At the ML-r²SCAN level, In₂GeIr₄W (P3m1) shows an rms Fermi velocity ⟨v_F²⟩^(1/2) of 5.8 ×10⁵ m/s.